In place of calculations or measurements, all entries below give a machine-learned model's estimate of what the named method would yield. Some random noise has been added.

Going by estimated HSE06 hybrid DFT, the total binding energy (neutral cluster relative to all its separate neutral parts, positive if bound) for a vacancy decorated with one Bi and one N on adjacent substitutional sites in diamond-cubic Ge (Fd-3m) should be about 3.51 eV.
Question: For Be on Ge's site next to Re on Ge's site in zinc-blende SiGe (F-43m, an ordered alloy), what is the E_bind (neutral defects, isolated defects minus complex) in estimated HSE06 hybrid DFT? Answer: 0.12 eV.
As for the Co_i–Cr_i pair in α-germanium, the binding energy (positive if they attract) (between neutral defects) with estimated HSE06 hybrid DFT comes out at about 1.46 eV.
In estimated HSE06 hybrid DFT, the binding energy for neutral pair from neutral constituents (> 0 is attractive) associated with the Mg–W complex (Mg(Ge)–W(Ge)) in zinc-blende Si0.5Ge0.5 (F-43m, No. 216, chemically ordered alloy) is 0.5 eV.
The binding energy (positive if they attract) (between neutral defects) for the Na–Na complex (Na(i)–Na(i)) in diamond-cubic Ge, according to estimated HSE06 hybrid DFT, is 0.8 eV.
The estimated HSE06 hybrid DFT functional places the stepwise interstitial binding energy for the Mo interstitial bound to a cluster of four Sb substituted next to a vacancy in Ge (remark: all defects neutral) at 1.7 eV.
The entry for the Au_Si–Zr_Ge complex in zinc-blende Si0.5Ge0.5 (ordered mixed crystal) records the estimated HSE06 hybrid DFT association energy (neutral defects, positive means attraction) as 0.7 eV.
When a complex of an Y substitutional on Ge and a F substitutional on Si (Y_Ge–F_Si) in zinc-blende Si0.5Ge0.5 (modeled as an ordered alloy) is treated with estimated HSE06 hybrid DFT, the binding energy (isolated defects minus complex) for neutral pair from neutral constituents is about 3.7 eV.
The table lists the estimated HSE06 hybrid DFT attachment energy (one extra neutral interstitial joining a neutral cluster, positive if bound) for the SnV cluster in diamond-cubic Ge after capturing interstitial C as about 4.16 eV.
Note that the estimated HSE06 hybrid DFT incremental interstitial binding energy for the defect in diamond cubic Si made by adding a single Mo interstitial to a vacancy with three B on neighbouring lattice sites (remark: all defects neutral) is 3.8 eV.
As for a vacancy with two As and two Be on neighbouring lattice sites in diamond-cubic Ge, the vacancy-dopant cluster binding energy (amount by which the neutral cluster lies below all its isolated neutral parts) with estimated HSE06 hybrid DFT comes out at 4.8 eV.
According to estimated HSE06 hybrid DFT, the interstitial-to-cluster binding energy for the Zn2V cluster in diamond cubic Si (Fd-3m) with the Ti interstitial attached (remark: all defects neutral) equals 2.2 eV.
Q: What is the estimated HSE06 hybrid DFT binding energy (positive if they attract) (between neutral defects) for nickel at the germanium position adjacent to sulfur in an interstitial position in zinc-blende SiGe (F4̄3m, modeled as an ordered alloy)? A: 1.1 eV.
Estimated attachment energy (one extra neutral interstitial joining a neutral cluster, positive if bound) for the N interstitial added to the vacancy-dopant cluster PV in α-germanium (estimated HSE06 hybrid DFT): about 3.4 eV.
For the Ni(Si)–Pt(Si) complex in zinc-blende Si0.5Ge0.5 (ordered alloy), the pairing energy for neutral defects (isolated defects minus complex) expected from estimated HSE06 hybrid DFT is about 0.2 eV.
In estimated HSE06 hybrid DFT, the binding energy (positive if they attract) (between neutral defects) associated with a zirconium–zirconium defect pair (Zr_Ge–Zrᵢ) in Ge is 2.1 eV.
In this work, the E_b (neutral pair from neutral constituents, isolated defects minus complex) for Ag on Si's site next to Cl on Si's site in diamond cubic Si (Fd-3m) at the estimated HSE06 hybrid DFT level is 2.4 eV.
Checked the estimated HSE06 hybrid DFT neutral-interstitial binding energy for one Al atom in an interstitial position trapped by the Mg4V cluster in diamond-cubic Ge (Fd-3m) and got 3.3 eV.
